BaAcO3H (P21/c) / ML-r2SCAN shifted to the HSE06 gap / double refraction at long wavelengths 0.0232
BaScCrO4 (P21/c) / ML-r2SCAN / electron polaron stabilization energy 213 meV
Ir5Sc2SiB2 (P4/mbm), neutral missing silicon atom, Si-rich / ML-r2SCAN / unrelaxed E_form 1.92 eV
Sm2SiO4Se (Pbcm) / ML-r2SCAN / crystallographic density D_x 6.71 g/cm3
anti-bixbyite Mg3P2(110)/perovskite LaRhO3(001) junction / ML-r2SCAN+rVV10 / interface dipole (ID) 0.10 eV
ReSrSi2O7 (Cmcm) / ML-r2SCAN+U shifted to the HSE06 gap / estimated onset energy in excess of the band gap E_g 0.179 eV
Ti2Tb2O5S2 (I4/mmm), titanium-site aluminum / ML-HSE06 (remark: further charges may be stable; 4f levels left out) / (0/−1) acceptor level below the conduction band 1.92 eV
Zr2CSb (C2/c) / ML-r2SCAN / plasmonic FOM (−Re ε/Im ε) at 633 nm 0.05
Ir12NiMn3 (P4/mmm) / ML-r2SCAN / inverse volume compressibility 280 GPa
GaCuSeS (Cc), at 300 K / ML-r2SCAN / c-axis phonon thermal conductivity k_ph 8.4 W/(m K)
Mn2RhAl (I-4m2) / ML-r2SCAN / volume per atom 13.8 Å³ per atom
AlPd4NiAs (P4/mmm) / ML-r2SCAN / plasma frequency along the direction where it is lowest 2.88 eV